Surrogate-model predictions

Q: What does estimated HSE06 give for a Fe–Be defect pair (Fe(Si)–Be(i)) in hafnon (hafnium(IV) silicate) (remark: shallow levels aren't counted)?
A: The (0/+1) donor level below the conduction band is 4.14 eV.

Q: What does estimated HSE06 give for B on Hf's site next to Y on Zr's site in HfZrO4 [Pc] (an ordered alloy) (remark: shallow levels aren't counted)?
A: The (0/+1) donor level below the conduction band is 4.92 eV.

Q: What does ML-HSE06 give for a La–Cr defect pair (La(Sn)–Cr(i)) in rutile tin(IV) oxide [P42/mnm] (remark: shallow levels aren't counted)?
A: The (0/+1) donor level below the conduction band is 0.1 eV.

Q: What does surrogate HSE06 give for Fe on Al's site next to Hf on Al's site in alpha-Al2O3 [R-3c] (remark: shallow levels aren't counted)?
A: The (0/+1) donor level below the conduction band is 4.68 eV.